Calculated results with some random noise added

Compound  System  Functional  Remark  E(0/+1) - E_VBM [eV]
monoclinic HfO2  Ca_Hf-Ba_Hf complex  approximate hybrid DFT (HSE06)  the host may rearrange around Ba_Hf–Ca_Hf(+1); a lower state of Ba_Hf–Ca_Hf(+1) may be missing; the host may rearrange around Ba_Hf–Ca_Hf(0)  0.71